Estimated by a model fitted to DFT

Na(110) [Im-3m]/NbRu(111) [P4/mmm] junction by ML-estimated r²SCAN+rVV10 => work of separation 1.7 J/m²
ZrTe5(010) [Cmcm]/Ti3AlC2(0001) [P6_3/mmc] junction by ML-estimated r²SCAN+rVV10 => work of separation 2.4 J/m²
PtGeSe(010) [Pca2_1]/HfO2(101) [P4_2/nmc] junction by ML-estimated r²SCAN+rVV10 => work of separation 0.6 J/m²
Mg(0001) [P6_3/mmc]/Cu2CdSiSe4(010) [Pmn2_1] junction by ML-estimated r²SCAN+rVV10 (remark: this method failed a lab check: work of separation) => work of separation 0.6 J/m²
CoSi(100) [P2_13]/Ba5Sb4(100) [Cmce] junction by ML-estimated r²SCAN+rVV10 (remark: this method failed a lab check: work of separation) => work of separation 1.7 J/m²
Fm-3m Al(110) on Pm-3n Nb3Te(100) by ML-estimated r²SCAN+rVV10 => work of separation 3.2 J/m²
TaO2(101) [P4_2/mnm]/ZnF2(110) [P4_2/mnm] junction by ML-estimated r²SCAN+rVV10 (remark: this method failed a lab check: work of separation) => work of separation 1.6 J/m²
Nb2AlC(0001) [P6_3/mmc]/TaBO4(100) [I4_1/amd] junction by ML-estimated r²SCAN+rVV10 (remark: this method failed a lab check: work of separation) => work of separation 2.6 J/m²
P213 PtAl(100) on P42/mnm IrO2(110) by ML-estimated r²SCAN+rVV10 => work of separation 2.4 J/m²
TiW(111) [Fd-3m] [bcc (111)]/ZrTe(11-20) [P-6m2] junction by ML-estimated r²SCAN+rVV10 => work of separation 2.8 J/m²
NbPd3(001) [I4/mmm]/Cu2ZnGeSe4(001) [I-42m] junction by ML-estimated r²SCAN+rVV10 (remark: this method failed a lab check: work of separation) => work of separation 2.2 J/m²
P6/mmm ScB2(10-11) on Cmce KO(010) by ML-estimated r²SCAN+rVV10 (remark: this method failed a lab check: work of separation) => work of separation 2.6 J/m²
Rb2O(111) [Fm-3m]/BaZrO3(110) [Pm-3m] junction by ML-estimated r²SCAN+rVV10 => work of separation 0.3 J/m²
V3Sn(110) [Pm-3n]/FeRh(110) [Pm-3m] junction by ML-estimated r²SCAN+rVV10 => work of separation 4.7 J/m²
Ta4N5(100) [I4/m]/SrF2(111) [Fm-3m] junction by ML-estimated r²SCAN+rVV10 (remark: this method failed a lab check: work of separation) => work of separation 1.4 J/m²
AgGaS2(101) [I-42d]/Ag3PO4(110) [P-43n] junction by ML-estimated r²SCAN+rVV10 => work of separation 0.8 J/m²
Fe(110) [Im-3m]/BeSe(111)A [F-43m] junction by ML-estimated r²SCAN+rVV10 (remark: this method failed a lab check: work of separation) => work of separation 1.5 J/m²
Fe2B(101) [I4/mcm]/NiTe2(0001) [P-3m1] junction by ML-estimated r²SCAN+rVV10 => work of separation 1.8 J/m²
Pnma TiSi(001) on P63/m Si3N4(0001) by ML-estimated r²SCAN+rVV10 (remark: this method failed a lab check: work of separation) => work of separation 2.9 J/m²
VN(110)–Pt3Sn(111) interface by ML-estimated r²SCAN+rVV10 (remark: this method has passed no lab check, and failed one on pairs that react) => work of separation 2.8 J/m²
Ni3Si(110) [Pm-3m]/HoTl(110) [Pm-3m] junction by ML-estimated r²SCAN+rVV10 => work of separation 3.4 J/m²
NbP(103) [I4_1md]/ZrB12(110) [Fm-3m] junction by ML-estimated r²SCAN+rVV10 => work of separation 2.7 J/m²
TiTc(110) [Pm-3m]/CoPt(001) [P4/mmm] junction by ML-estimated r²SCAN+rVV10 => work of separation 4.9 J/m²
P6422 TaSi2(0001) on F-43m InP(110) by ML-estimated r²SCAN+rVV10 (remark: this method failed a lab check: work of separation) => work of separation 1.7 J/m²